Estimated by a model fitted to DFT

[ML-r2SCAN+rVV10] tetragonal Hf5Te4(100) on a trigonal Sb2Te(0001) substrate: work of separation = 0.4 J/m²
[ML-r2SCAN+rVV10] trigonal HfS2(0001) on an orthorhombic Sr2PdO3(001) substrate: work of separation = 0.58 J/m²
[ML-r2SCAN+rVV10] Pnnm RuSb2(010) on R-3m CdCl2(0001): work of separation = 0.25 J/m²
[ML-r2SCAN+rVV10] I4/mcm Ta5Si3(101) on Pm-3m PrB6(111): work of separation = 3.01 J/m²
[ML-r2SCAN+rVV10] orthorhombic BaPdS2(010) on a tetragonal MgF2(101) substrate: work of separation = 0.42 J/m²
[ML-r2SCAN+rVV10] P-3m1 SrMg2Sb2(0001) on P-3m1 Li2CeP2(0001): work of separation = 0.64 J/m²
[ML-r2SCAN+rVV10] fcc Th(100) on a cubic HoTl(100) substrate: work of separation = 2.35 J/m²
[ML-r2SCAN+rVV10] R-3m Sr2NI(0001) on I4/mmm Ba2ZrO4(001): work of separation = 0.19 J/m²
[ML-r2SCAN+rVV10] P42/mnm TaO2(101) on P63mc MoN(11-20): work of separation = 3.6 J/m²
[ML-r2SCAN+rVV10] Cu(001) on ScPO4(100) (zircon structure) (remark: this method failed a lab check: a work of adhesion's change between two substrates): work of separation = 0.72 J/m²
[ML-r2SCAN+rVV10] Fm-3m Al(110) on I-42d CdSnAs2(110) (remark: this method failed a lab check: work of separation): work of separation = 1.04 J/m²
[ML-r2SCAN+rVV10] cubic PtAl(100) on an orthorhombic Co2Si(001) substrate: work of separation = 3.2 J/m²